Machine-learning estimates, not calculations

ML-estimated r²SCAN+rVV10 predicts that I4/m Nb4N5(001) on Pbcn Mo2C(111) has a W_sep of 3.65 J m-2.